Estimated by a model fitted to DFT

Calculations on rhombohedral MgB9N(0001) covered by cubic LaMg(100) with estimated r²SCAN+rVV10 (remark: this method failed a lab check: work of separation) yield an interface separation energy of 2.02 J m-2. With estimated r²SCAN+rVV10, we obtain for tetragonal Sn(110) covered by cubic Fe4N(110) an interface separation energy of 2.33 J m-2. With estimated r²SCAN+rVV10, we obtain for P63mc MoN(10-11) on Im-3m Mo(111) an interface separation energy of 3.91 J m-2. Calculations on β-TeO3(01-12) covered by cubic TmAu(110) with estimated r²SCAN+rVV10 (remark: this method failed a lab check: work of separation) yield an interface separation energy of 4.91 J m-2. Calculations on Pm-3m YZn(110) on R-3c GaF3(10-14) with estimated r²SCAN+rVV10 (remark: this method failed a lab check: work of separation) yield an interface separation energy of 2.97 J m-2. With estimated r²SCAN+rVV10, we obtain for trigonal Ce2N2Se(01-11) covered by trigonal SiTe2(01-11) (remark: this method failed a lab check: work of separation) an interface separation energy of 1.16 J m-2. With estimated r²SCAN+rVV10, we obtain for rhombohedral TlErS2(0001) covered by AlB2-type YSi2(10-10) (remark: this method failed a lab check: work of separation) an interface separation energy of 0.3 J m-2. Calculations on tetragonal GeO2(101) covered by cubic ScAl3(110) with estimated r²SCAN+rVV10 (remark: this method failed a lab check: work of separation) yield an interface separation energy of 3.19 J m-2. With estimated r²SCAN+rVV10, we obtain for tetragonal Zr9S2(101) covered by tetragonal MoO2(100) an interface separation energy of 3.37 J m-2. With estimated r²SCAN+rVV10, we obtain for Mg(0001) on Zr-ended SrZrO3(010) (orthorhombic perovskite structure) (remark: this method failed a lab check: a work of adhesion's change between two substrates) a work of interfacial separation per unit area of 0.86 J m-2. Calculations on tetragonal Sr4As2O(001) covered by orthorhombic VB(010) with estimated r²SCAN+rVV10 (remark: this method failed a lab check: work of separation) yield an interface separation energy of 1.35 J m-2. With estimated r²SCAN+rVV10, we obtain for hexagonal ZrNi3(10-10) covered by WC-type MoP(10-11) an interface separation energy of 4.44 J m-2. With estimated r²SCAN+rVV10, we obtain for cubic ZrMo2(110) covered by bcc V(110) an interface separation energy of 4.76 J m-2. Calculations on tetragonal K2HgO2(001) covered by tetragonal CoPt(100) with estimated r²SCAN+rVV10 (remark: this method failed a lab check: work of separation) yield an interface separation energy of 0.49 J m-2. Calculations on orthorhombic Y3Ge4(001) covered by L10 MnPt(101) with estimated r²SCAN+rVV10 yield an interface separation energy of 2.49 J m-2. With estimated r²SCAN+rVV10, we obtain for bcc W(100) covered by rock-salt HgPo(100) an interface separation energy of 3.18 J m-2. Calculations on γ′-Cu3Al(100) covered by cubic YB12(111) with estimated r²SCAN+rVV10 yield an interface separation energy of 3.94 J m-2. Calculations on trigonal Ho2O2Se(01-11) covered by orthorhombic ScAlN2(100) [wurtzite (11-20)] with estimated r²SCAN+rVV10 yield an interface separation energy of 1.76 J m-2. With estimated r²SCAN+rVV10, we obtain for cubic GeTe(100) covered by defect chalcopyrite ZnAl2Te4(100) an interface separation energy of 0.24 J m-2. With estimated r²SCAN+rVV10, we obtain for C15 YPt2(100) covered by cubic LaCd(110) an interface separation energy of 2.64 J m-2. Calculations on tetragonal Sr4P2O(101) covered by β′-TaRu(110) with estimated r²SCAN+rVV10 (remark: this method failed a lab check: work of separation) yield an interface separation energy of 1.8 J m-2. Calculations on cubic TiC(100) covered by orthorhombic Cu2SnTe3(010) with estimated r²SCAN+rVV10 yield an interface separation energy of 1.06 J m-2. With estimated r²SCAN+rVV10, we obtain for TiO2(112) [I41/amd] covered by tetragonal TaAs(001) (remark: this method failed a lab check: work of separation) an interface separation energy of 2.26 J m-2. With estimated r²SCAN+rVV10, we obtain for R-3m LiPb(10-11) on Pnma YF3(010) (remark: this method failed a lab check: work of separation) an interface separation energy of 0.67 J m-2. With estimated r²SCAN+rVV10, we obtain for Fm-3m Au(110) on P-6m2 WN(0001) an interface separation energy of 3.39 J m-2. With estimated r²SCAN+rVV10, we obtain for the LaGaO3(120)–Pb(111) interface (remark: this method failed a lab check: a work of adhesion's change between two substrates) a work of interfacial separation per unit area of 0.65 J m-2. With estimated r²SCAN+rVV10, we obtain for half-Heusler ZrCoBi(110) covered by delafossite PtCoO2(01-12) (remark: this method failed a lab check: work of separation) an interface separation energy of 2.91 J m-2. With estimated r²SCAN+rVV10, we obtain for the NiSi2(110)–Co(0001) interface (remark: this method has passed no lab check, and failed one on pairs that react) a work of interfacial separation per unit area of 4.07 J m-2. Calculations on orthorhombic PdSi(011) covered by cubic SrMg(100) with estimated r²SCAN+rVV10 yield an interface separation energy of 2.42 J m-2. Calculations on P4/mmm Ba2Nb5O9(001) on Fm-3m CdO(100) with estimated r²SCAN+rVV10 (remark: this method failed a lab check: work of separation) yield an interface separation energy of 1.39 J m-2. With estimated r²SCAN+rVV10, we obtain for L10 MnPt(001) covered by oP10-CrB4(101) an interface separation energy of 3.86 J m-2. With estimated r²SCAN+rVV10, we obtain for hexagonal YCu5(0001) covered by rhombohedral Ti8C5(01-12) an interface separation energy of 2.76 J m-2.